# Approximate values from a learned model for real and hypothetical materials (not calculations)

Calculations on AcCeNa₂S₄ [No. 10] with ML-r2SCAN with spin–orbit coupling yield an energy separation of the spin-split conduction bands of 0.0 meV.